Within ML-r²SCAN+rVV10 with HSE06 band edges, Pm-3m FeNi3(100) on Pnnm In4Te3(010) (remark: this method failed a lab check) is found to have an electron barrier of 0.11 eV.

ScCd2 (Fd-3m, #227) was studied in ML-PBEsol, where its resistivity at 300 K equals 27.7 μΩ cm.

the C2/c Nb2O5(111)/Pm-3m SrTiO3(110) heterojunction was studied in ML-r²SCAN+rVV10 with HSE06 band edges, where its valence offset (film less substrate) equals -0.42 eV.

Within ML-r2SCAN, Zn3GeO4 (P1, #1) is found to have an electronic permittivity by r2SCAN of 4.40.

Within ML-r2SCAN, GdBi3O6 (Ia-3, #206) is found to have a mean lattice thermal conductivity with one isotope of each element at 300 K by the Boltzmann equation in r2SCAN of 1.99 W/(m K).

amorphous Hf60Ge40 oxide was studied in ML-r²SCAN with HSE06's shift (remark: a learned potential made the glass; this method failed a lab check), where its estimated Tauc gap equals 5.17 eV.

Cs12K8Co15 (P3m1) was studied in ML-r2SCAN, where its estimated band gap equals 0.00 eV.

Si0.6B0.3Zr0.1O1.688N0.108 glass was studied in ML-r2SCAN (remark: a learned potential made the glass), where its static dielectric constant equals 4.73.

Within ML-DD-RSH-CAM, Nb on Hf's site in BaHf2O5 (C2/m) (remark: further charges may be stable) is found to have a transition level above valence band (+1/0) of 4.43 eV.

the ZnS1−xSex (x = 0.8125)/InxGa1−xP (x = 0.625) interface grown on AlP(001) was studied in ML-HSE06 + SOC (remark: this method failed a lab check), where its electron barrier from the first layer into the second equals -0.13 eV.

Ag14S86 glass was studied in ML-r²SCAN with HSE06's shift (remark: a learned potential made the glass; this method failed a lab check), where its estimated Tauc gap equals 1.40 eV.

Within ML-r²SCAN+U and HSE06, PrMn2O5 (Pbam, #55) is found to have a static permittivity of 13.8.

Within ML-r2SCAN, 83Na2O–17Ta2O5 glass (mol%) (remark: a learned potential made the glass) is found to have a static dielectric constant of 9.9.

Within ML-r²SCAN+D4, RuPt3WS3O16 (C2/c) is found to have an estimated band gap of 0.38 eV.

Interstitial Mg diffusion in Mg2(TeO3)Br2 (Pccn, #56) (ion charge: 2, path: the easiest) was studied in ML-r²SCAN+rVV10 on a learned potential's paths, where its migration barrier equals 0.98 eV.

Within ML-r2SCAN, Si0.72Zr0.16Sc0.12O0.97N0.647 glass (remark: a learned potential made the glass) is found to have a static dielectric constant of 9.8.